crystal & symmetry & functional & P-wave velocity V_P [km s⁻¹] \\
\hline
As3La6Mo4PdW18 & Cmmm & ML-r2SCAN meta-GGA & 4.48 \\